Estimates for ideal, clean interfaces

Within ML-estimated r²SCAN+rVV10, a film of Dy2O2Te(103) on KYS2(10-14) is found to have a work of separation (WoS) of 1.04 J m-2.
a film of Cu(111) on SrMg2As2(10-11) was studied in ML-estimated r²SCAN+rVV10 (remark: this method failed a lab check: work of separation), where its work of separation (WoS) equals 1.22 J m-2.
a film of Ru(0001) on TiAl-terminated Ti3AlN(001) (antiperovskite type) was studied in ML-estimated r²SCAN+rVV10 (remark: this method has passed no lab check, and failed one on pairs that react), where its interfacial cleavage energy equals 4.7 J m-2.
Within ML-estimated r²SCAN+rVV10, a film of PrAlO3(11-20) on K3OI(110) is found to have a work of separation (WoS) of 0.36 J m-2.
a film of RuB2(100) on LaMg(111) was studied in ML-estimated r²SCAN+rVV10, where its work of separation (WoS) equals 3.13 J m-2.
a film of NiSi(001) on ZrB12(100) was studied in ML-estimated r²SCAN+rVV10, where its work of separation (WoS) equals 3.15 J m-2.
Zn(0001) on TiAl-ended Ti3AlN(111) (antiperovskite structure) was studied in ML-estimated r²SCAN+rVV10 (remark: this method has passed no lab check, and failed one on pairs that react), where its interfacial cleavage energy equals 2.78 J m-2.
Within ML-estimated r²SCAN+rVV10, Fm-3m Ni(111) on Pmmn Ag3Sn(001) is found to have a work of separation (WoS) of 2.62 J m-2.
a film of TaB(001) on Ni3Sn4(20-1) was studied in ML-estimated r²SCAN+rVV10, where its work of separation (WoS) equals 3.3 J m-2.
Within ML-estimated r²SCAN+rVV10, a film of TaSi2(10-11) on TaNi3(010) is found to have a work of separation (WoS) of 5.29 J m-2.
a film of Sr3SiO(010) on BeS(110) was studied in ML-estimated r²SCAN+rVV10, where its work of separation (WoS) equals 0.97 J m-2.
a film of AuZn(100) on BP(110) was studied in ML-estimated r²SCAN+rVV10 (remark: this method failed a lab check: work of separation), where its work of separation (WoS) equals 2.08 J m-2.
Within ML-estimated r²SCAN+rVV10, a film of Hf(0001) on SiO2(110) (rutile structure) (remark: this method failed a lab check: a work of adhesion's change between two substrates) is found to have an interfacial cleavage energy of 2.15 J m-2.
Within ML-estimated r²SCAN+rVV10, a film of Ir2Si(100) on MgBr2(0001) (remark: this method failed a lab check: work of separation) is found to have a work of separation (WoS) of 0.39 J m-2.
a film of Ni3N(0001) on Pt3Te4(0001) was studied in ML-estimated r²SCAN+rVV10, where its work of separation (WoS) equals 2.12 J m-2.
a film of KN3(001) on InAs(100) was studied in ML-estimated r²SCAN+rVV10, where its work of separation (WoS) equals 0.45 J m-2.
a film of Y2C3(100) on SrNbO3(010) was studied in ML-estimated r²SCAN+rVV10, where its work of separation (WoS) equals 2.15 J m-2.
a film of V2AlC(0001) on YRh2(110) was studied in ML-estimated r²SCAN+rVV10, where its work of separation (WoS) equals 4.5 J m-2.
a film of Ta2C(0001) on PaIr3(111) was studied in ML-estimated r²SCAN+rVV10, where its work of separation (WoS) equals 5.24 J m-2.
Within ML-estimated r²SCAN+rVV10, a film of Zr(0001) on NbC(001) (rock salt type) (remark: this method has passed no lab check, and failed one on pairs that react) is found to have an interfacial cleavage energy of 3.5 J m-2.
Within ML-estimated r²SCAN+rVV10, Im-3m Na(110) on P42/mnm TiO2(101) (remark: this method failed a lab check: work of separation) is found to have a work of separation (WoS) of 1.34 J m-2.
Within ML-estimated r²SCAN+rVV10, a film of Zr5Te4(110) on Ta(110) is found to have a work of separation (WoS) of 2.1 J m-2.
a film of tetragonal MoO2(101) on RbAgO(101) was studied in ML-estimated r²SCAN+rVV10 (remark: this method failed a lab check: work of separation), where its work of separation (WoS) equals 0.54 J m-2.
a film of NbP(001) on HfH2(101) was studied in ML-estimated r²SCAN+rVV10, where its work of separation (WoS) equals 3.09 J m-2.
a film of Sr3As4(010) on hexagonal Si3N4(10-10) was studied in ML-estimated r²SCAN+rVV10, where its work of separation (WoS) equals 1.81 J m-2.
R-3m RbSmS2(0001) on F-43m GaSb(111)B was studied in ML-estimated r²SCAN+rVV10, where its work of separation (WoS) equals 0.57 J m-2.
a film of Cu(110) on TbMg(111) was studied in ML-estimated r²SCAN+rVV10, where its work of separation (WoS) equals 2.74 J m-2.
Within ML-estimated r²SCAN+rVV10, a film of NbSb2(001) on tetragonal MoO2(100) is found to have a work of separation (WoS) of 2.37 J m-2.
a film of Ce(001) on Pd-terminated PdCoO2(0001) (delafossite type) was studied in ML-estimated r²SCAN+rVV10 (remark: this method has passed no lab check, and failed one on pairs that react), where its interfacial cleavage energy equals 4.87 J m-2.
Within ML-estimated r²SCAN+rVV10, Cmcm ScGe(111) on Fm-3m Ir2P(110) is found to have a work of separation (WoS) of 3.01 J m-2.
a film of NbAu2(11-20) on SrHfO3(010) was studied in ML-estimated r²SCAN+rVV10 (remark: this method failed a lab check: work of separation), where its work of separation (WoS) equals 1.92 J m-2.
a film of BaBiO3(111) on Cu2O(110) was studied in ML-estimated r²SCAN+rVV10, where its work of separation (WoS) equals 1.53 J m-2.